compound  space group  system  functional  remark  result
cubic ScPd3 (100) contact to trigonal GeO2 (10-11)  -  -  ML-r²SCAN+rVV10 with HSE06 band edges  this method failed a lab check  electron barrier height 0.6 eV
Zr (0001)/Mo-ended SrMoO3 (001) (cubic perovskite type) interface  -  -  ML-r²SCAN+rVV10  this method failed a lab check  work of separation (WoS) 3.6 J m⁻²
Ti4Ge2C3  P-3m1  -  ML-r²SCAN  -  incompressibility 180 GPa
cubic InP (111)A on a rhombohedral Bi2Te2Se (0001) substrate, coincidence cell 2  -  -  ML-r²SCAN+rVV10 with HSE06 band edges  -  band offset VBM(InP) − VBM(Bi2Te2Se) 0.6 eV
CaThPd6B  R3m  -  ML-r²SCAN  -  incompressibility 134 GPa
Cr2 Ge1 Hf1 Re2 V1 W4  P-4m2  -  ML-r²SCAN  -  incompressibility 272 GPa
I4/mmm Rb2CaH4(001) on P-43m Cu3NbS4(110)  -  -  ML-r²SCAN+rVV10 with HSE06 band edges  -  band offset VBM(Rb2CaH4) − VBM(Cu3NbS4) -0.5 eV
Al1 O6 Tm3(100) surface  P21/c  from the bulk band edges  ML-HSE06  4f levels left out  valence band maximum below the vacuum level 6.8 eV